crystal, symmetry, case, method, result
Nb3Se4, "R-3, no. 148", "Nb/Se site exchange, charge: 0", ML-r2SCAN, antisite pair formation energy (nearby sites) 6.5 eV
Rb2LiBiCl6, Fm-3m, -, ML-r2SCAN+rVV10, hole effective mass mh* 1.6 m_0